{"formula": "NaMg4P3", "sg": "P4/mmm, No. 123", "xc": "ML-HSE", "high-frequency dielectric constant": 6.51}
{"formula": "Cu2ZnGeS4 (001) deposited on Bi2Te2Se (0001)", "xc": "ML-r2SCAN+rVV10 with HSE06 band edges", "hole barrier from Cu2ZnGeS4 into Bi2Te2Se [eV]": 0.34}
{"formula": "PdBi2/ML GaSe", "xc": "ML-r2SCAN+rVV10", "unrelaxed work of separation W_sep [J/m2]": 0.27}
{"formula": "TlSrF3", "sg": "Pm-3m, No. 221", "xc": "ML-r²SCAN", "valence-band hole effective mass [m_e]": 2.02}